Formula & Space group & Method & Result \\
\hline
LiZnGaN2 & P63mc & ML-DFT-r2SCAN & estimated band gap 1.1 eV \\
Hf2Si on β-Ga2O3(100) & - & ML-DFT-r2SCAN & interface energy -2.9 J/m² \\